Estimates for ideal, clean interfaces

Q: What does estimated r2SCAN+rVV10 give for CdF2(110) covered by Pb(111) (remark: this method failed a lab check: a work of adhesion's change between two substrates)?
A: The W_sep is 0.7 J/m^2.

Task: estimate the estimated r2SCAN+rVV10 result for anatase-structured TiO2(101) covered by Au(001) (remark: this method failed a lab check: a work of adhesion's change between two substrates).
Answer: W_sep 0.5 J/m^2

Task: estimate the estimated r2SCAN+rVV10 result for orthorhombic Cu3Al(021) on a tetragonal SrAu2O4(110) substrate (remark: this method failed a lab check: work of separation).
Answer: W_sep 3.6 J/m^2

Task: estimate the estimated r2SCAN+rVV10 result for hexagonal Zn(0001) on a cubic Ta(100) substrate.
Answer: W_sep 3.3 J/m^2